Machine-learning estimates for real and hypothetical materials (not simulated directly)

[an ML model of a dielectric-dependent hybrid+SOC] BiAl0.5Lu0.5O3/CaHfO3 on KTa0.25Nb0.75O3(001) (remark: this method failed a lab check): electron barrier from the first layer into the second = 2.39 eV
[ML-r2SCAN] BeSiAs2 (R32), (11-23) surface plane: ionization energy = 5.14 eV
[ML-r2SCAN with HSE06's shift] amorphous Sb28Ge21Se51 (remark: a learned potential made the glass; this method failed a lab check): predicted Tauc gap = 0.93 eV
[ML-r2SCAN+rVV10 with HSE06 band edges] Pnnm RuP2(010) on P41212 TeO2(101): valence offset (film less substrate) = 1.47 eV
[ML-PBEsol] Tm16Cu16SiPd7 (I4/mmm): phonon-limited resistivity at 300 K = 38.8 μΩ cm
[ML-r2SCAN+rVV10 with HSE06 band edges] Ga(010) in contact with AlF3(11−20): electron barrier = 2.17 eV
[ML-HSE06] Ti2GeO6 (P321): predicted band gap = 3.95 eV
[ML-r2SCAN with HSE06 band edges] Ba6SnNb4O18 (R-3m), substitutional tungsten impurity at the niobium site (remark: further charges may be stable): transition level above valence band (+1/0) = 3.98 eV
[ML-HSE06] ZnFe2S4 (I-4): formation energy = -0.68 eV per atom
[ML-r2SCAN] Ba35PtO36 (Amm2) (remark: without LO-TO splitting): highest zone-center phonon = 457 cm⁻¹
[ML-r2SCAN] AgCaTiTaO6 (Pc): shear modulus = 77 GPa
[ML-PBEsol] Mn5Eu (C2/m): shear modulus = 52 GPa
[ML-r2SCAN+rVV10 with HSE06 band edges] Fm-3m SrS(100) on top of Fd-3m Ge(110): valence offset (film less substrate) = -2.20 eV
[ML-r2SCAN+rVV10] Pt(100)/monolayer HfSe2 contact: unrelaxed work of separation = 1.46 J/m²
[ML-r2SCAN] AgTiVO5 (C2/c), (11-1) surface plane, from the bulk band edges: ionization energy = 6.87 eV
[ML-HSE06] Sn3Nb4O16 (I-43m): predicted band gap = 4.63 eV